Learned estimates of DFT results for real and hypothetical materials

At the ML-r²SCAN level, a neutral missing Ti atom in PtTi2Si2 [P2_1/c] (in the titanium-rich limit) shows a defect formation energy of 3.04 eV.
At the ML-r²SCAN level, the Ru(S) alloy at 550 K shows a Gibbs energy of GB segregation of -1.68 eV.
At the ML-r2SCAN+rVV10 level, F-43m NdPdBi(110) on P63/mmc NiSb(10-10), fit 2 (remark: this method failed a lab check) shows a work of separation W_sep of 1.54 J m-2.
At the ML-r²SCAN level, Be2AlO2N [P2_12_12_1] shows a shear modulus of elasticity of 151 GPa.